Output of a DFT surrogate for real and hypothetical materials:

[ML-r2SCAN] AgBi₃O₂(PO₄)₂ [#1]: hole eff. mass = 4.4 mₑ
[ML-r2SCAN] Cr3SiO8 [P-43m]: hole eff. mass = 3.22 mₑ
[ML-r2SCAN] AcPrZrAl2O8 [I4/mmm]: hole eff. mass = 1.82 mₑ
[ML-r2SCAN+rVV10] LaYSiAs₆S₂₆ [#2]: hole eff. mass = 4.9 mₑ